At the ML-r2SCAN+rVV10 level, amorphous Sb$_{0.28}$Te$_{0.5}$Se$_{0.22}$ (remark: a learned potential made the glass) shows a Young's modulus of 20 GPa. At the ML-r2SCAN+rVV10 level, amorphous Si26Ge17Te57 (remark: a learned potential made the glass) shows a Young's modulus of 22 GPa. At the ML-r2SCAN+rVV10 level, amorphous C-H (34 at.% H, balance C, density 2.137 g/cm³) (remark: a learned potential made the glass) shows a Young's modulus of 222 GPa. At the ML-r2SCAN+rVV10 level, amorphous Ti$_{0.51}$Mg$_{0.49}$O$_{1.51}$ (remark: a learned potential made the glass) shows a Young's modulus of 125 GPa. According to ML-r2SCAN+rVV10, amorphous Al$_{0.45}$Ca$_{0.35}$Ta$_{0.2}$O$_{1.52}$ (remark: a learned potential made the glass) has a Young's modulus of 97 GPa. At the ML-r2SCAN+rVV10 level, amorphous In$_{0.39}$Zn$_{0.27}$Si$_{0.2}$Sn$_{0.14}$O$_{1.53}$ (remark: a learned potential made the glass) shows a Young's modulus of 98 GPa. At the ML-r2SCAN+rVV10 level, amorphous Ge$_{0.23}$Sb$_{0.05}$Te$_{0.21}$Se$_{0.51}$ (remark: a learned potential made the glass) shows a Young's modulus of 16 GPa. At the ML-r2SCAN+rVV10 level, amorphous Al52Zr32Mg12Hf4 oxide (remark: a learned potential made the glass) shows a Young's modulus of 143 GPa. According to ML-r2SCAN+rVV10, amorphous Ge19Se53Bi28 (remark: a learned potential made the glass) has a Young's modulus of 21 GPa. At the ML-r2SCAN+rVV10 level, amorphous In$_{0.47}$Ga$_{0.34}$Sn$_{0.19}$O$_{x}$ (remark: a learned potential made the glass) shows a Young's modulus of 115 GPa. At the ML-r2SCAN+rVV10 level, amorphous Ag$_{0.11}$Se$_{0.44}$S$_{0.45}$ (remark: a learned potential made the glass) shows a Young's modulus of 17 GPa. At the ML-r2SCAN+rVV10 level, amorphous silicon zirconium oxynitride (Zr/(Si+Zr) = 0.29, N/(N+O) = 0.45) (remark: a learned potential made the glass) shows a Young's modulus of 138 GPa. At the ML-r2SCAN+rVV10 level, amorphous Ge$_{0.51}$Zn$_{0.37}$Sn$_{0.12}$O$_{1.63}$ (remark: a learned potential made the glass) shows a Young's modulus of 81 GPa. According to ML-r2SCAN+rVV10, amorphous titanium germanium oxynitride (Ge/(Ti+Ge) = 0.17, N/(N+O) = 0.16) (remark: a learned potential made the glass) has a Young's modulus of 128 GPa. According to ML-r2SCAN+rVV10, amorphous Sb$_{0.05}$Te$_{0.86}$S$_{0.09}$ (remark: a learned potential made the glass) has a Young's modulus of 19 GPa. At the ML-r2SCAN+rVV10 level, amorphous Si–B (45 at.% Si and 55 at.% B, density 2.137 g/cm³) (remark: a learned potential made the glass) shows a Young's modulus of 141 GPa. According to ML-r2SCAN+rVV10, amorphous Ge$_{0.22}$Sb$_{0.04}$Te$_{0.44}$S$_{0.3}$ (remark: a learned potential made the glass) has a Young's modulus of 19 GPa. At the ML-r2SCAN+rVV10 level, amorphous In$_{0.38}$Ga$_{0.32}$Sn$_{0.3}$O$_{x}$ (remark: a learned potential made the glass) shows a Young's modulus of 118 GPa. According to ML-r2SCAN+rVV10, amorphous Si$_{0.8}$Ge$_{0.13}$Ti$_{0.07}$O$_{2}$ (remark: a learned potential made the glass) has a Young's modulus of 61 GPa. At the ML-r2SCAN+rVV10 level, amorphous Ge$_{0.36}$Sb$_{0.15}$S$_{0.49}$ (remark: a learned potential made the glass) shows a Young's modulus of 30 GPa. At the ML-r2SCAN+rVV10 level, amorphous Al$_{0.62}$Hf$_{0.28}$Si$_{0.1}$O$_{1.69}$ (remark: a learned potential made the glass) shows a Young's modulus of 144 GPa. At the ML-r2SCAN+rVV10 level, amorphous Al$_{0.35}$Hf$_{0.24}$Ba$_{0.21}$Zr$_{0.2}$O$_{1.61}$ (remark: a learned potential made the glass) shows a Young's modulus of 98 GPa. According to ML-r2SCAN+rVV10, amorphous Ge14Se61S25 (remark: a learned potential made the glass) has a Young's modulus of 11 GPa. According to ML-r2SCAN+rVV10, amorphous tantalum titanium aluminum oxynitride (Ti/(Ta+Ti+Al) = 0.18, Al/(Ta+Ti+Al) = 0.13, N/(N+O) = 0.23) (remark: a learned potential made the glass) has a Young's modulus of 125 GPa.